Ag2Ga2S3Se (#5), P at the Se position (P_{Se})
functional: ML-HSE06
remark: further charges may be stable
ε(0/-) − E_v: 0.87 eV

Be4S3Se (#160), Se-on-Be antisite defect (Se_{Be})
functional: ML-DD-RSH-CAM
remark: further charges may be stable
ε(0/-) − E_v: 2.46 eV